Ru4Si3(001) deposited on rhombohedral CuAlO2(01-12) | ML-r²SCAN+rVV10 (remark: this method failed a lab check) | work of separation 1.34 J m⁻²
P-4m2 Si3Ge(112) [diamond structure (110)] on C2/m MgV2O6(001) | ML-r²SCAN+rVV10 (remark: this method failed a lab check) | work of separation 1.06 J m⁻²
Imma Zn2SnO4(100) [spinel (110)] on P63/mmc Sr(10-11) | ML-r²SCAN+rVV10 (remark: this method failed a lab check) | work of separation 3.15 J m⁻²
Pm-3m NdB6(111) on I-42d CuInSe2(103) | ML-r²SCAN+rVV10 (remark: this method failed a lab check) | work of separation 0.87 J m⁻²
AlN(10-10) deposited on SnTe(100) | ML-r²SCAN+rVV10 (remark: this method failed a lab check) | work of separation 1.03 J m⁻²
LaMg3(111) deposited on Nb2O5(100) | ML-r²SCAN+rVV10 (remark: this method failed a lab check) | work of separation 2.45 J m⁻²
Ni3Ge(100) deposited on MnSb(10-10) | ML-r²SCAN+rVV10 (remark: this method failed a lab check) | work of separation 2.95 J m⁻²
Ta5Ge3(101) deposited on Ti3Al(0001) | ML-r²SCAN+rVV10 (remark: this method failed a lab check) | work of separation 4.19 J m⁻²
Co2Al9(001) deposited on SrO(100) | ML-r²SCAN+rVV10 (remark: this method failed a lab check) | work of separation 1.33 J m⁻²
WS2(0001) deposited on BSbO4(100) (I-4) | ML-r²SCAN+rVV10 (remark: this method failed a lab check) | work of separation 0.18 J m⁻²
P4/mmm MnIr(101) on F-43m GaAs(110) | ML-r²SCAN+rVV10 (remark: this method failed a lab check) | work of separation 2.42 J m⁻²
MgAu(110) deposited on GaF3(01-12) | ML-r²SCAN+rVV10 (remark: this method failed a lab check) | work of separation 1.37 J m⁻²
Ta2Ni(211) deposited on Nb3Sn(110) | ML-r²SCAN+rVV10 (remark: this method failed a lab check) | work of separation 5.38 J m⁻²
CaO(100) deposited on LaSeF(10-10) | ML-r²SCAN+rVV10 (remark: this method failed a lab check) | work of separation 0.51 J m⁻²
Nb3B2(100) deposited on Bi2S3(100) | ML-r²SCAN+rVV10 (remark: this method failed a lab check) | work of separation 2.85 J m⁻²
TaB2(10-11) deposited on YSe(100) | ML-r²SCAN+rVV10 (remark: this method failed a lab check) | work of separation 1.68 J m⁻²
BiGaO3(001) deposited on Sb2Te3(0001) | ML-r²SCAN+rVV10 (remark: this method failed a lab check) | work of separation 0.28 J m⁻²
I4/mmm Bi2O2Se(101) on F-43m AlAs(110) | ML-r²SCAN+rVV10 (remark: this method failed a lab check) | work of separation 0.80 J m⁻²
TiNiSn(110) deposited on TeO2(110) | ML-r²SCAN+rVV10 (remark: this method failed a lab check) | work of separation 2.60 J m⁻²
hexagonal BN(0001) deposited on SrCO3(001) | ML-r²SCAN+rVV10 (remark: this method failed a lab check) | work of separation 0.35 J m⁻²
Fm-3m ThSe(100) on P63mc AlN(11-20) | ML-r²SCAN+rVV10 (remark: this method failed a lab check) | work of separation 1.29 J m⁻²
CaTi2O4(001) deposited on Al(110), fit 4 | ML-r²SCAN+rVV10 (remark: this method failed a lab check) | work of separation 1.67 J m⁻²
TaC(100) deposited on Zn2SnO4(101) [spinel (111)] | ML-r²SCAN+rVV10 (remark: this method failed a lab check) | work of separation 1.61 J m⁻²
P42/mnm ZnF2(100) on Pnma ThS2(001) | ML-r²SCAN+rVV10 (remark: this method failed a lab check) | work of separation 1.12 J m⁻²
Cu(100) deposited on CuAl2(101), fit 2 | ML-r²SCAN+rVV10 (remark: this method failed a lab check) | work of separation 3.18 J m⁻²
Pd4Se(001) deposited on hexagonal CdSe(11-20) | ML-r²SCAN+rVV10 (remark: this method failed a lab check) | work of separation 1.68 J m⁻²
Pnnm FeAs2(101) on I4/mmm Ba2ZrO4(001) | ML-r²SCAN+rVV10 (remark: this method failed a lab check) | work of separation 0.89 J m⁻²
Cu(100) deposited on TaBO4(110) | ML-r²SCAN+rVV10 (remark: this method failed a lab check) | work of separation 1.07 J m⁻²
Zr5Te6(10-11) deposited on GaAs(110) | ML-r²SCAN+rVV10 (remark: this method failed a lab check) | work of separation 0.65 J m⁻²
Co2FeSi(100) deposited on TiAl(001), fit 4 | ML-r²SCAN+rVV10 (remark: this method failed a lab check) | work of separation 5.88 J m⁻²
P63mc MgTe(11-20) on F-43m BAs(100) | ML-r²SCAN+rVV10 (remark: this method failed a lab check) | work of separation 0.90 J m⁻²
CaAg(010) deposited on NiAs(10-10), fit 2 | ML-r²SCAN+rVV10 (remark: this method failed a lab check) | work of separation 1.87 J m⁻²